tetragonal tungsten monophosphide in I41md, neutral vacant tungsten site (Va_W), W-rich growth conditions by ML-DFT-r2SCAN → defect formation enthalpy ΔH_f 0.72 eV
Y5Ag2Te in I4/mcm, neutral Y vacancy, Y-rich by ML-DFT-r2SCAN → defect formation enthalpy ΔH_f 1.39 eV
ThHfTa2C4 in P2/m, neutral C vacancy, C-rich by ML-DFT-r2SCAN → defect formation enthalpy ΔH_f 0.72 eV
Mg4InGaO7 in P63/mmc, neutral Mg vacancy, Mg-rich by ML-DFT-r2SCAN → defect formation enthalpy ΔH_f 8.93 eV
hexagonal Ni3MgN2 in P6422, neutral vacant nickel site (Va_Ni), Ni-rich growth conditions by ML-DFT-r2SCAN → defect formation enthalpy ΔH_f 0.87 eV
orthorhombic HfPdO4 in Cmmm, neutral vacant palladium site (Va_Pd), Pd-rich growth conditions by ML-DFT-r2SCAN → defect formation enthalpy ΔH_f 6.65 eV
barium tungsten oxide-II, neutral vacant oxygen site (Va_O), O-rich growth conditions by ML-DFT-r2SCAN → defect formation enthalpy ΔH_f 5.15 eV
(VO)2(SeO3)3 in P21/c, neutral Se vacancy, Se-rich by ML-DFT-r2SCAN → defect formation enthalpy ΔH_f 4.81 eV
Cu2Al3 in P-3m1, neutral Cu vacancy, Cu-rich by ML-DFT-r2SCAN → defect formation enthalpy ΔH_f 0.72 eV
tetragonal Th2Si in I4/mcm, neutral vacant thorium site (Va_Th), Th-rich growth conditions by ML-DFT-r2SCAN → defect formation enthalpy ΔH_f 2.70 eV
Ca2Co5Si4 in Fmmm, neutral Si vacancy, Si-rich by ML-DFT-r2SCAN → defect formation enthalpy ΔH_f 2.78 eV
tetragonal Ac3Ge6N11 in P4bm, neutral vacant germanium site (Va_Ge), Ge-rich growth conditions by ML-DFT-r2SCAN → defect formation enthalpy ΔH_f 4.93 eV
Nd11Ni4Ti9 in P-43n, neutral Ni vacancy, Ni-rich by ML-DFT-r2SCAN → defect formation enthalpy ΔH_f 1.33 eV
tetragonal Sn2GaCoTe in P4/mmm, neutral vacant tellurium site (Va_Te), Te-rich growth conditions by ML-DFT-r2SCAN → defect formation enthalpy ΔH_f 2.21 eV
orthorhombic Bi2Sr2Ba7Cl6O9 in Pnma, neutral vacant chlorine site (Va_Cl), Cl-rich growth conditions by ML-DFT-r2SCAN → defect formation enthalpy ΔH_f 4.66 eV
rhombohedral PrCsTe2 in R-3m, neutral vacant tellurium site (Va_Te), Te-rich growth conditions by ML-DFT-r2SCAN → defect formation enthalpy ΔH_f 4.21 eV